AlGaSb (Al content 37.5%)/InP interface (substrate: GaAs(001)) / ML-HSE06 with spin–orbit coupling (remark: this method failed a lab check) / valence band offset (Al₀.₃₇₅Ga₀.₆₂₅Sb relative to InP): 1.3 eV
MgS₀.₁₂₅Se₀.₀₆₂₅Te₀.₈₁₂₅/CdMgTe (Cd content 75%) interface (substrate: MgTe(001)) / ML-HSE06 with spin–orbit coupling (remark: this method failed a lab check) / valence band offset (MgS₀.₁₂₅Se₀.₀₆₂₅Te₀.₈₁₂₅ relative to Cd₀.₇₅Mg₀.₂₅Te): -0.5 eV
cubic In₂O₃(100)/rhombohedral NaN₃(011̄2) interface / ML-r²SCAN+rVV10 with HSE06 band edges / valence band offset (In₂O₃ relative to NaN₃): -0.7 eV
stannite CuZn₂InSe₄, Lu on the Zn site / ML-HSE06 (remark: further charges may be stable) / (0/+1) thermodynamic transition level above the valence band edge: 1.4 eV
CaAgSeF(1 0 2) surface (P4/nmm, tetragonal), from the bulk band edges / ML-HSE06 / ionization potential: 5.1 eV
NbCr2 on InGaP2(001) / ML-r²SCAN with HSE06 band edges (remark: this method failed a lab check) / Ec − EF at the interface: 0.8 eV
cubic PbSe(110)/rhombohedral GaGeTe(0001) interface / ML-r²SCAN+rVV10 with HSE06 band edges / valence band offset (PbSe relative to GaGeTe): 0.1 eV
In₄BiSb₃(2 1 0) surface (P4̄3m, cubic) / ML-r²SCAN+rVV10 / surface energy per unit area: 0.6 J/m²
HfAgGe(1 1 0) surface (P1, triclinic) / an ML model of the study of adsorption in HSE06 (starting from r²SCAN's structures) / OH adsorption energy (HSE06): -1.6 eV
CaPd2NF11 (P1) / ML-r²SCAN / effective mass of a hole (m*h): 16 mₑ
Se₀.₇₇As₀.₁₆Te₀.₀₇ glass / ML-r²SCAN+rVV10 (remark: a learned potential made the glass) / dens.: 4.4 g/cm³
ScB₂N₃O₁₂ (I4, tetragonal) / ML-r²SCAN and r²SCAN+rVV10 / static dielectric constant: 5.5
Sb₄As₆Se₁₅ (P1̄, triclinic) / ML-r²SCAN / bulk elastic modulus: 13 GPa
Sc2SnO5 (Amm2) / ML-r²SCAN / effective mass of a hole (m*h): 2.1 mₑ
WFe₁₄Ge (Cmmm, orthorhombic) / ML-r²SCAN / intraband plasma frequency: 3.4 eV
Zn₃BeS₄ (R3m, rhombohedral) / ML-r²SCAN / bulk elastic modulus: 82 GPa
W(110) coating on B-ended AlB₂(0001) / ML-r²SCAN+rVV10 (remark: this method failed a lab check) / work of separation (WoS): 5.3 J/m²
CaYNi9Au4 (P4/mmm) / ML-r²SCAN / intraband plasma frequency: 3.5 eV
C₂₆H₃₂Br₄O₈Mg (P1̄, triclinic) / ML-r²SCAN+rVV10 / elastic shear modulus: 6 GPa
amorphous Ta0.8Sr0.2O2.2 on 4H-SiC / ML-r²SCAN with hybrid band edges (remark: a learned potential made the glass; this method failed a lab check) / conduction band discontinuity (Ta₀.₈Sr₀.₂O₂.₂ relative to 4H-SiC): 0.3 eV
Be₃₀H₄₆ (P1̄, triclinic) / ML-r²SCAN+rVV10 / conduction-band effective mass: 1.8 mₑ
Nb₅Si₃/4H-SiC(0001̄) Schottky contact / ML-r²SCAN with HSE06 band edges (remark: this method failed a lab check) / Ec − EF at the interface: 1.5 eV
Sc₂RuRh (Fm3̄m, cubic) / ML-r²SCAN / predicted band gap Eg: 0.0 eV
Sc9Ga4Bi2Sb3 (Immm), (013) surface / ML-r²SCAN+rVV10 / work function: 4.0 eV
Y₃Ni₂Al₉ (Immm, orthorhombic) / ML-r²SCAN / intraband plasma frequency: 3.2 eV
Rh3N2 (P4/mnc) / ML-optB86b-vdW / formation energy from the elements: 0.1 eV/atom
CsFeO₂(0 0 1) surface (C2/c, monoclinic) / ML-r²SCAN+U+rVV10 / ionization potential: 3.7 eV
cubic Ag(111)/orthorhombic V₂C(110) interface / ML-r²SCAN+rVV10 (remark: this method failed a lab check) / work of interfacial separation: 3.0 J/m²
NiPt₃Al₄ (Cccm, orthorhombic) / ML-r²SCAN / intraband plasma frequency: 5.6 eV
amorphous Y44Si36Al14Ti6 oxynitride with 12% N / ML-r²SCAN (remark: a learned potential made the glass) / energy of formation per atom: -3.1 eV/atom
rhombohedral Ni₃Se₂(101̄1)/cubic AlSb(100) Schottky contact, lattice match 4 / ML-r²SCAN+rVV10 with HSE06 band edges (remark: this method failed a lab check) / Ec − EF at the interface: 1.2 eV
La₂Ni₃ZnSb₄ (P4̄m2, tetragonal) / ML-r²SCAN / predicted band gap Eg: 0.0 eV